A fitted model's guesses for possibly hypothetical materials (not first-principles results)

Calculations on Ba15AgCu8W8O48 (Pmm2) with ML-r2SCAN+U (remark: without LO-TO splitting) yield a highest zone-center phonon of 856 cm-1.